| crystal | theory | remark | result |
|---|---|---|---|
| cubic LuIr2(100) on a rhombohedral AlF3(01-12) substrate, lattice match 2 | ML-r2SCAN+rVV10 with HSE06 band edges | this method failed a lab check | electron barrier 3.07 eV |
| Fe(110)/zircon-type YVO4(110) | ML-r2SCAN+rVV10 | this method failed a lab check | work of separation 1.43 J/m² |